Estimated by a model fitted to DFT

With ML-HSE06, we obtain for the Al_Ga-Sr_Ga complex in alpha-GaN a fixed-charge binding energy (q = +1) of 0.14 eV.

With estimated HSE06, we obtain for a single F interstitial paired with Li on the Hf sublattice at nearest-neighbour distance in monoclinic HfO2 an energy gain upon Li_Hf(-1) + F_i(0) → Li_Hf–F_i(-1) of 1.65 eV.